crystal, symmetry, case, theory, remark, result
Sr₂Ga₂O₅, Ima2, "interstitial strontium, at the chemical potential limit most favorable to the defect", ML-r²SCAN with HSE06 band edges, further charges may be stable, formation energy for EF in the middle of the band gap 2.76 eV
Li2ZnSnS4, Pc, "P on S's site, in the growth that favours it most", ML-r²SCAN+rVV10 with HSE06 band edges, further charges may be stable, formation energy for EF in the middle of the band gap 1.91 eV
Li₅ReS₆, C2/m, "interstitial lithium, at the chemical potential limit most favorable to the defect", ML-r²SCAN with HSE06 band edges, further charges may be stable, formation energy for EF in the middle of the band gap -0.07 eV
BaMg₂Sb₂, P-3m1, "yttrium replacing barium, at the chemical potential limit most favorable to the defect", ML-r²SCAN+rVV10 with HSE06 band edges, further charges may be stable, formation energy for EF in the middle of the band gap 0.16 eV
CdZnS₂, P-4m2, magnesium replacing zinc, "an ML model of the study of a defect (r²SCAN, against HSE06's band edges)", further charges may be stable, defect formation energy at mid-gap under the most favorable growth conditions 0.00 eV
SrGa₂O₄, P2₁/c, copper replacing gallium, "an ML model of the study of a defect (r²SCAN, against HSE06's band edges)", further charges may be stable, defect formation energy at mid-gap under the most favorable growth conditions 1.08 eV
Ca₂I₃Br, C2/c, chlorine replacing iodine, "an ML model of the study of a defect (r²SCAN+rVV10, against HSE06's band edges)", further charges may be stable, defect formation energy at mid-gap under the most favorable growth conditions 0.35 eV
NbON, C2/m, "tungsten replacing niobium, at the chemical potential limit most favorable to the defect", ML-r²SCAN with HSE06 band edges, further charges may be stable, formation energy for EF in the middle of the band gap -0.66 eV
MgSiO₃, C2/c, "interstitial oxygen, at the chemical potential limit most favorable to the defect", ML-r²SCAN with HSE06 band edges, further charges may be stable, formation energy for EF in the middle of the band gap 2.91 eV
CaCr₂S₄, Imma, "chromium vacancy, at the chemical potential limit most favorable to the defect", ML-r²SCAN+rVV10 with HSE06 band edges, further charges may be stable, formation energy for EF in the middle of the band gap 2.35 eV
LuZnGaO₄, C2/m, "interstitial oxygen, at the chemical potential limit most favorable to the defect", ML-r²SCAN with HSE06 band edges, further charges may be stable, formation energy for EF in the middle of the band gap 2.58 eV
LaNbO4, I41/a, "Zr on La's site, in the growth that favours it most", ML-r²SCAN with HSE06 band edges, further charges may be stable, formation energy for EF in the middle of the band gap -0.23 eV
BaHgSe2, Pmc21, "Ce on Hg's site, in the growth that favours it most", ML-r²SCAN+rVV10 with HSE06 band edges, further charges may be stable, formation energy for EF in the middle of the band gap 1.06 eV
SrCuSbOSe2, P21/m, "Pr on Sr's site, in the growth that favours it most", ML-r²SCAN with HSE06 band edges, further charges may be stable, formation energy for EF in the middle of the band gap 0.77 eV
Mg₂NbN₃, C2/c, "tungsten replacing magnesium, at the chemical potential limit most favorable to the defect", ML-r²SCAN with HSE06 band edges, further charges may be stable, formation energy for EF in the middle of the band gap 0.96 eV
SiS₂, I-42d, aluminum replacing silicon, "an ML model of the study of a defect (r²SCAN, against HSE06's band edges)", further charges may be stable, defect formation energy at mid-gap under the most favorable growth conditions 0.00 eV